amorphous Si0.48Al0.24Ta0.23Ti0.05O1.21N0.52 by ML-HSE06 (remark: a learned potential made the glass) → estimated gap with tail states 3.43 eV
amorphous Te91Ag9 by ML-r²SCAN+rVV10 (remark: a learned potential made the glass) → formation energy 0.11 eV/atom